Machine-learning estimates for possibly hypothetical materials (not calculations)

Se on As's site in Sr8SnGeAs8 (I4) was studied in ML-HSE06 hybrid DFT (remark: further charges may be stable), where its (+/0) thermodynamic transition level above the valence band edge equals 1.02 eV.
Within ML-r2SCAN with HSE06 band edges, a phosphorus atom occupying a silicon lattice site (PSi) in SiO$_{2}$ (P3$_{2}$21) (remark: further charges may be stable) is found to have a (+/0) thermodynamic transition level above the valence band edge of 5.97 eV.
Within ML-r2SCAN+rVV10 with HSE06 band edges, a mercury antisite on the selenium site (HgSe) in HgSe (P3$_{2}$21) (remark: further charges may be stable) is found to have a (+/0) thermodynamic transition level above the valence band edge of 1.01 eV.
Within ML-HSE06 hybrid DFT, a hafnium atom occupying a lanthanum lattice site (HfLa) in La$_{2}$Pd$_{2}$O$_{5}$ (P4$_{2}$/m) (remark: further charges may be stable) is found to have a (+/0) thermodynamic transition level above the valence band edge of 2.31 eV.
Within ML-HSE06 hybrid DFT, a vanadium atom occupying a zinc lattice site in Zn$_{5}$Se$_{4}$S (R3m) (remark: further charges may be stable) is found to have a (+/0) thermodynamic transition level above the valence band edge of 1.26 eV.
Within ML-DD-RSH-CAM, a fluorine atom occupying a sulfur lattice site (FS) in B3 MgS (remark: further charges may be stable) is found to have a (+/0) thermodynamic transition level above the valence band edge of 4.37 eV.
Within ML-HSE06 hybrid DFT, a gadolinium atom occupying a tin lattice site (GdSn) in SrSn$_{3}$S$_{4}$ (Pm) (remark: further charges may be stable; 4f levels left out) is found to have a (+/0) thermodynamic transition level above the valence band edge of 1.07 eV.
Within ML-DD-RSH-CAM, the oxygen vacancy (VO) in NaIrAsO$_{6}$ (P$\bar{3}$1c) (remark: further charges may be stable) is found to have a (+/0) thermodynamic transition level above the valence band edge of 1.79 eV.